Rough figures, taken from calculations and perturbed at random

1. SnO [P4/nmm], vacancy-mediated S diffusion, tetragonal, on O's site, paired with a vacancy of O, charge +2: approximate r2SCAN rate-limiting migration barrier (within the (0 0 1) plane) 1.07 eV
2. Si3N4 [P63/m], Zn atom at an interstitial site in the 0 charge state, β-phase: approximate r2SCAN energy barrier for diffusion (excluding formation) (along [0 0 1]) 0.01 eV
3. monoclinic ZrO2, Na in interstitial configuration, q = +1: approximate r2SCAN activation energy for migration (within the (-1 0 2) plane) 2.24 eV
4. YOF [R-3m], bromine migration by the interstitial mechanism, rhombohedral, charge +1: approximate HSE06 migration enthalpy (in all three dimensions) 1.96 eV
5. orthorhombic YF3, +1 state of Ru in interstitial configuration, unpaired electrons: 1: approximate r2SCAN migration barrier (along [0 1 0]) 1.53 eV
6. WSe2 [P63/mmc], interstitial In atoms carrying total charge +1, bulk 2H: approximate HSE06 (remark: r2SCAN's barrier changed by -0.24 eV from the smaller supercell to the larger, so it may not be converged in the cell's size) energy barrier for diffusion (excluding formation) (within the (0 0 1) plane) 1.11 eV
7. Si2N2O, interstitial Ar atom [0], orthorhombic: approximate r2SCAN diffusion barrier (along [0 0 1]) 0.88 eV
8. LaAlO3, interstitial Zn atom with charge +2, rhombohedral: approximate HSE06 rate-limiting migration barrier (in all three dimensions) 0.22 eV
9. CaF2, Au interstitial with charge -1, fluorite-type: approximate r2SCAN (remark: In r2SCAN a form with the displaced host atom further from the guest, or the host further rearranged, lies up to 0.6 eV below the lowest compact form; The lowest form's or the saddle's largest moves, in the smaller cell and then in HSE06, add up to over 0.8 Å, so HSE06's value is less sure) migration barrier (within the (1 1 1) plane) 0.07 eV
10. SiC, Ni(i) in charge state 0, 3C: approximate r2SCAN energy barrier for diffusion (excluding formation) (in all three dimensions) 2.38 eV
11. ZnSe [F-43m], +1 state of diffusing Co interstitials, zinc-blende, unpaired electrons: 2: approximate r2SCAN activation energy for migration (in all three dimensions) 0.8 eV
12. LiTaO3, In interstitial with charge +3, rhombohedral: approximate r2SCAN long-range migration barrier (within the (0 0 1) plane) 3.57 eV